These calculated values have been blurred a little, so none is exact.

Estimated electron barrier for a film of amorphous Al0.5B0.5O0.33N0.78 on 4H-SiC (remark: a learned potential made the glass; this method failed a lab check: barrier for electrons) (approximate r2SCAN with hybrid band edges): 1.20 eV.
Going by approximate r2SCAN with HSE06 band edges, the electron barrier for the interface between LaGe and Ge(100) should be about -0.08 eV.
Within the approximate r2SCAN+rVV10 with HSE06 band edges approximation, the electron barrier for the Co(10-10)–monolayer SnS2 interface (remark: the sheet didn't stay whole; this method failed a lab check: a barrier's change between two contacts, against spectra) takes the value 0.5 eV.
The approximate r2SCAN with HSE06 band edges data give the electron barrier for the interface between Ir2Si and Si(110), with Ge segregated at the interface (remark: this method failed its lab check) as about 0.43 eV.
Approximate r2SCAN+rVV10 with HSE06 band edges predicts the electron barrier for Fm-3m TiC(100) on C2/m MnPS3(001) (remark: this method failed a lab check: a barrier's change between two metals on one substrate) to be about 0.65 eV.
For the interface between TiRh3 and AlP(001) (remark: this method failed its lab check), the electron barrier at the approximate r2SCAN with HSE06 band edges level of theory is about 1.15 eV.
Method: approximate r2SCAN with HSE06 band edges; property: electron barrier; structure: NbAl3 on ZnTe(110) (remark: this method failed its lab check); value: 1.01 eV.
In the case of orthorhombic perovskite-type LaScO3(001) with a V(110) overlayer, the electron barrier from approximate r2SCAN+rVV10 with HSE06 band edges is about 1.3 eV.
For a system consisting of the interface between CoSi2 and AlN(0001) (remark: this method failed its lab check), the approximate r2SCAN with HSE06 band edges electron barrier is 2.87 eV.
